Machine-learning estimates (not simulated directly)

According to ML-r2SCAN+rVV10, K3CeSi2Se6 [C2/m] has a formation enthalpy of -1.27 eV atom⁻¹.